ML-DFT (r2SCAN) predicts that Sr2LaAlS5 (Cmc21) has a rate of change of the band gap with pressure of -56 meV/GPa.